ML estimates for possibly hypothetical materials.

TiMgLu2O6 (space group P21/c, monoclinic); ML-r2SCAN, quasi-harmonic to first order; mean linear thermal expansion at 300 K by r2SCAN 8.5 10⁻⁶/K
Mo2FeZnO6 (space group P1, triclinic); ML-r2SCAN, quasi-harmonic to first order; mean linear thermal expansion at 300 K by r2SCAN 7.0 10⁻⁶/K
S5As3 (space group Pnma, orthorhombic); ML-r2SCAN, quasi-harmonic to first order; mean linear thermal expansion at 300 K by r2SCAN 22.4 10⁻⁶/K
Sc5Te7 (space group P-1, triclinic); ML-r2SCAN+rVV10, quasi-harmonic to first order; mean linear thermal expansion at 300 K by r2SCAN 12.8 10⁻⁶/K
RuLa2H6 (space group R-3, rhombohedral); ML-r2SCAN, quasi-harmonic to first order; mean linear thermal expansion at 300 K by r2SCAN 14.2 10⁻⁶/K
nickel ditelluride (NiTe2) (space group P63/mmc, hexagonal); ML-r2SCAN+rVV10; mean linear thermal expansion at 300 K 12.6 ppm/K
ScCeSi3 (space group Cmcm, orthorhombic); ML-r2SCAN meta-GGA; mean linear thermal expansion at 300 K 11.1 ppm/K
InV3NbLa3O15 (space group P1, triclinic); ML-r2SCAN meta-GGA; mean linear thermal expansion at 300 K 6.7 ppm/K
PbTi6Sr3Na8C2O24 (space group R-3, rhombohedral); ML-r2SCAN meta-GGA; mean linear thermal expansion at 300 K 13.3 ppm/K
Na4SiTeO6 (space group P1, triclinic); ML-r2SCAN, quasi-harmonic to first order; mean linear thermal expansion at 300 K by r2SCAN 18.6 10⁻⁶/K
MgMoO4 (space group P3121); ML-r2SCAN, quasi-harmonic to first order; mean linear thermal expansion at 300 K by r2SCAN 17.2 10⁻⁶/K
BaSi2Se5 (space group I-42d, tetragonal); ML-r2SCAN+rVV10, quasi-harmonic to first order; mean linear thermal expansion at 300 K by r2SCAN 14.2 10⁻⁶/K
ScZr3N3 (space group I212121, orthorhombic); ML-r2SCAN meta-GGA; mean linear thermal expansion at 300 K 6.4 ppm/K
AlRe2Mo (space group Fm-3m, cubic); ML-r2SCAN meta-GGA; mean linear thermal expansion at 300 K 5.6 ppm/K
Al2Sr5Sb6 (space group Pnma, orthorhombic); ML-r2SCAN+rVV10, quasi-harmonic to first order; mean linear thermal expansion at 300 K by r2SCAN 13.1 10⁻⁶/K
Re8WC (space group Pmn21, orthorhombic); ML-r2SCAN, quasi-harmonic to first order; mean linear thermal expansion at 300 K by r2SCAN 5.2 10⁻⁶/K